Surrogate-model predictions

Q: What does ML-predicted HSE06 give for a hydrogen atom at an interstitial site beside a Nb_La substitution in rhombohedral LaAlO3?
A: The energy gain upon Nb_La(0) + H_i(-1) → Nb_La–H_i(-1) is 0.72 eV.

Task: estimate the surrogate HSE06 result for the Ta_Ga-Cr_i complex in wurtzite GaN (remark: shallow levels aren't counted).
Answer: transition level below conduction band (+2/+1) 0.9 eV

Task: estimate the ML-estimated HSE06 result for S hopping via vacancies in CdTe (F-43m) (zinc-blende, on Te's site, paired with a vacancy of Te, charge +2).
Answer: migration barrier 1.16 eV

Q: What does estimated HSE06 give for interstitial C, q = +2 in tetragonal ZrO2?
A: The kinetic barrier to long-range diffusion is 1.33 eV.

Q: What does ML-HSE06 give for tellurium replacing an oxygen atom beside manganese substituting for silicon in Si2N2O (Cmc21) (remark: shallow levels aren't counted)?
A: The transition level below conduction band (-1/-2) is 2.19 eV.

Task: estimate the estimated HSE06 result for As substituting for N and C at a site normally held by N on neighbouring sites in wurtzite AlN (remark: shallow levels aren't counted).
Answer: location of ε(+2/+1) above the valence band edge 1.09 eV

Task: estimate the estimated hybrid DFT (HSE06) result for a defect pair of iron at an interstitial site and a vanadium substitutional on silicon in 4H-CSi (remark: shallow levels aren't counted).
Answer: (2+/1+) CTL above the VBM 0.45 eV

Task: estimate the ML-predicted HSE06 result for the As_Si substitutional defect directly beside the P-on-O substitution in α-quartz SiO2.
Answer: neutral binding energy 3.64 eV

Task: estimate the ML-estimated HSE06 result for Ge on Ga's site next to interstitial vanadium (V, which isn't a vacancy) in beta-Ga2O3 (C2/m) (remark: shallow levels aren't counted).
Answer: (3+/2+) triple donor level above the valence band 2.78 eV

Task: estimate the surrogate HSE06 result for the first-neighbour pair formed by one In atom in place of a host O atom and the Na-on-In substitution in crystalline InGaZnO4, with Ga and Zn ordered in rows (remark: shallow levels aren't counted).
Answer: energy of the +4/+3 transition above the valence band top 0.59 eV

Task: estimate the estimated HSE06 result for Al on the Y sublattice and substitutional Mg on the Y site side by side in cubic Y2O3 (Ia-3).
Answer: equilibrium binding energy at mid-gap 0.21 eV

Q: What does surrogate HSE06 give for one Be atom in an interstitial position directly beside the In-on-Hf substitution in monoclinic HfO2 (remark: shallow levels aren't counted)?
A: The ε(-1/-2) − E_V is 5.6 eV.

Task: estimate the ML-HSE06 result for Cu on the Al sublattice and substitutional Mn on the Al site on neighbouring sites in θ-Al2O3 (remark: shallow levels aren't counted).
Answer: ε(-1/-2) referenced to the valence band edge 3.66 eV

Q: What does surrogate HSE06 give for Ag on the Ge sublattice with Mg at a site normally held by Ge as its nearest neighbour in quartz-type GeO2?
A: The binding energy of the complex formed via Ag_Ge(0) + Mg_Ge(0) → Ag_Ge–Mg_Ge(0) is 2.16 eV.

Task: estimate the ML-predicted r2SCAN result for Br migration by the interstitial mechanism in CaF2 (Fm-3m) (fluorite-type, charge +3).
Answer: kinetic barrier to long-range diffusion 1.95 eV

Q: What does ML-predicted HSE06 give for the Sn_W-Sn_W pair in bulk 2H-WSe2?
A: The binding energy (positive if they attract) (Fermi level at the conduction band's bottom) is -1.44 eV.

Q: What does ML-predicted HSE06 give for substitutional Ga on the W site directly beside the Be interstitial in 2H-WS2 (P63/mmc)?
A: The binding energy (Fermi level at the conduction band's bottom) is 1.71 eV.

Q: What does ML-estimated HSE06 give for B on N's site next to Nb on B's site in bulk hexagonal BN?
A: The binding energy (positive if they attract) (B_N(0) + Nb_B(+1) → B_N–Nb_B(+1)) is 2.85 eV.

Q: What does ML-estimated HSE06 give for Mg at a Hf site paired with the Hf vacancy in HfSiO4 (I41/amd)?
A: The reaction energy gain for Mg_Hf(-2) + v_Hf(-2) → Mg_Hf–v_Hf(-4) is -0.73 eV.

Q: What does ML-estimated HSE06 give for P replacing a Sb atom next to substitutional Ti on the Ga sublattice in zinc-blende GaSb?
A: The energy gain upon P_Sb(0) + Ti_Ga(+1) + 2 e⁻ → P_Sb–Ti_Ga(-1) is 0.08 eV.

Q: What does ML-predicted HSE06 give for the Hf_Cu-Mg_Cu pair in Cu2O (Pn-3m)?
A: The binding energy of the +2 complex is -0.21 eV.

Q: What does estimated HSE06 give for a nearest-neighbor pair of O replacing a Si atom and In on the Si site in silicon (remark: shallow levels aren't counted)?
A: The (+1/0) level measured from the valence band maximum is 0.67 eV.

Task: estimate the ML-estimated HSE06 result for N on interstitial sites, q = +1 in ZnTe (F-43m) (zinc-blende).
Answer: kinetic barrier to long-range diffusion 0.93 eV

Q: What does ML-predicted HSE06 give for mobile interstitial Ru with charge +3 in In0.5Ga0.5As, with In and Ga in alternate (001) planes (the real alloy is mostly random)?
A: The activation energy for migration is 1.13 eV.